Ni2TiAl4Sb4 in I-42m | ML-DFT (r2SCAN) | shear modulus 52 GPa
Zr3Ta4Cu6Ge8 in I4/mmm | ML-DFT (r2SCAN) | shear modulus 85 GPa
Ba2GeF6 in Cmce | ML-DFT (r2SCAN) | shear modulus 18 GPa
Zr8Nb3Co9Pt in Pmmm | ML-DFT (r2SCAN) | shear modulus 63 GPa
Bi2GaSe2BrCl4 in P-1 | ML-r²SCAN+rVV10 | shear modulus 10 GPa
La3CoIn in Pm-3n | ML-DFT (r2SCAN) | shear modulus 22 GPa
CaPtCl6 in C2/c | ML-DFT (r2SCAN) | shear modulus 7 GPa
CuSnCl3 in R3c | ML-r²SCAN+D4 | shear modulus 6 GPa
Ti2Sb3Pt4O6 in Cm | ML-DFT (r2SCAN) | shear modulus 37 GPa
Co5Ru3Al2 in P4/mmm | ML-DFT (PBEsol) | shear modulus 110 GPa
Ca3Ga2Zn2Co4 in Cmcm | ML-DFT (r2SCAN) | shear modulus 33 GPa
TaV2O6 in P1 | ML-r²SCAN+U | shear modulus 79 GPa